C2Rh3Pt3 (#47) by ML-r2SCAN → C_abs/V of a small sphere in water (400–700 nm) 11.9 μm²/μm³
Sr3La2Mg6Ag13Sn (#11) by ML-r2SCAN → C_abs/V of a small sphere in water (400–700 nm) 27.7 μm²/μm³
Hg3Te2S (#9) by ML-r2SCAN → C_abs/V of a small sphere in water (400–700 nm) 11.3 μm²/μm³
Ba3IrPt2Sn3 (#189) by ML-r2SCAN → C_abs/V of a small sphere in water (400–700 nm) 18.7 μm²/μm³
GeNbSe4 (#8) by ML-r2SCAN+rVV10 → C_abs/V of a small sphere in water (400–700 nm) 9.7 μm²/μm³
TiFe2Mg5 (I4/mmm) by ML-r2SCAN → C_abs/V of a small sphere in water (400–700 nm) 14.1 μm²/μm³
Tb3Ni4Sb4 (#186) by ML-r2SCAN → C_abs/V of a small sphere in water (400–700 nm) 14.5 μm²/μm³
Hf3NiIr2GaPd2 (Amm2) by ML-r2SCAN → C_abs/V of a small sphere in water (400–700 nm) 12.3 μm²/μm³
Sc9Mn24AlCr2W3 (#25) by ML-r2SCAN → C_abs/V of a small sphere in water (400–700 nm) 14.2 μm²/μm³
Zr3Ga4Fe3Co3Ir6 (#129) by ML-r2SCAN → C_abs/V of a small sphere in water (400–700 nm) 10.3 μm²/μm³
La8Mg2NiPd (#31) by ML-r2SCAN → C_abs/V of a small sphere in water (400–700 nm) 21.2 μm²/μm³
CaAsRhPt (#99) by ML-r2SCAN → C_abs/V of a small sphere in water (400–700 nm) 18.0 μm²/μm³